Surrogate-model predictions

With ML-HSE06, we obtain for the Re–Si complex (Re$_{\mathrm{Hf}}$–Si$_{\mathrm{Hf}}$) in o-hafnium oxide (Pca2$_{1}$) (remark: shallow levels aren't counted) an ε(0/1+) − E$_{v}$ of 4.05 eV.
With ML-HSE06, we obtain for the Cl–Cr complex (Cl$_{\mathrm{i}}$–Cr$_{\mathrm{i}}$) in silicon-I (remark: shallow levels aren't counted) an ε(1+/2+) − E$_{v}$ of 0.28 eV.
Calculations on the Fe–Cu complex (Fe$_{\mathrm{Ga}}$–Cu$_{\mathrm{i}}$) in β-gallium oxide (C2/m) with ML-predicted HSE06 (remark: shallow levels aren't counted) yield an ε(1+/2+) − E$_{v}$ of 1.94 eV.
Calculations on Li on Al's site next to interstitial H in alpha-Al2O3 (R-3c) with ML-estimated HSE06 (remark: shallow levels aren't counted) yield an ε(1-/0) − E$_{v}$ of 1.15 eV.
Calculations on the C–Na complex (C$_{\mathrm{i}}$–Na$_{\mathrm{i}}$) in 4H-silicon carbide (P6$_{3}$mc) with surrogate HSE06 (remark: shallow levels aren't counted) yield an ε(1-/0) − E$_{v}$ of 2.11 eV.
Calculations on the Ni–O complex (Ni$_{\mathrm{i}}$–O$_{\mathrm{i}}$) in w-aluminum nitride with surrogate HSE06 (remark: shallow levels aren't counted) yield an ε(1-/0) − E$_{v}$ of 3.11 eV.
Calculations on C on O's site next to N on O's site in hexagonal La2O3 (P-3m1) with estimated HSE06 (remark: shallow levels aren't counted) yield an ε(3+/5+) − E$_{v}$ of 2.54 eV.
With ML-estimated HSE06, we obtain for the Mo–Ti complex (Mo$_{\mathrm{Ga}}$–Ti$_{\mathrm{Ga}}$) in cubic gallium arsenide (remark: shallow levels aren't counted) an ε(1+/2+) − E$_{v}$ of 0.37 eV.
Calculations on the B–Y complex (B$_{\mathrm{N}}$–Y$_{\mathrm{B}}$) in h-boron nitride with estimated HSE06 (remark: shallow levels aren't counted) yield an ε(1-/0) − E$_{v}$ of 3.48 eV.
Calculations on the Al–Na complex (Al$_{\mathrm{Zr}}$–Na$_{\mathrm{Zr}}$) in ordered Hf$_{0.5}$Zr$_{0.5}$O$_{2}$ (Pc) (an ordered alloy) with ML-HSE06 (remark: shallow levels aren't counted) yield an ε(4-/2-) − E$_{v}$ of 2.07 eV.
With surrogate HSE06, we obtain for the K–O complex (K$_{\mathrm{i}}$–O$_{\mathrm{i}}$) in bixbyite indium oxide (remark: shallow levels aren't counted) an ε(1-/1+) − E$_{v}$ of 2.01 eV.
With ML-estimated HSE06, we obtain for the As–Cl complex (As$_{\mathrm{O}}$–Cl$_{\mathrm{O}}$) in cubic scandium oxide (Ia$\bar{3}$) (remark: shallow levels aren't counted) an ε(1-/0) − E$_{v}$ of 5.33 eV.
Calculations on Ge on Si's site next to interstitial Na in β-Si3N4 (P63/m) with ML-predicted HSE06 (remark: shallow levels aren't counted) yield an ε(1-/1+) − E$_{v}$ of 3.79 eV.
Calculations on Mg on Zr's site next to a vacancy of Zr in monoclinic ZrO2 (P21/c) with ML-predicted HSE06 (remark: shallow levels aren't counted) yield an ε(4-/2-) − E$_{v}$ of 2.23 eV.
Calculations on the C–vacancy complex (C$_{\mathrm{Te}}$–V$_{\mathrm{Te}}$) in zincblende zinc telluride with ML-estimated HSE06 (remark: shallow levels aren't counted) yield an ε(2-/0) − E$_{v}$ of 1.54 eV.
With ML-HSE06, we obtain for the H–Ni complex (H$_{\mathrm{i}}$–Ni$_{\mathrm{i}}$) in rocksalt magnesium oxide (remark: shallow levels aren't counted) an ε(1+/2+) − E$_{v}$ of 3.13 eV.